Calculated results with some random noise added

approximate DFT-HSE06 predicts that Mg on Hf's site next to W on Hf's site in monoclinic HfO2 [P21/c] has a (0/−1) level relative to the valence band maximum of 2.93 eV.

approximate DFT-HSE06 predicts that the Ga_Al defect in θ-alumina (remark: at or just beyond a band edge in HSE06) has a (0/−1) level relative to the valence band maximum of 7.05 eV.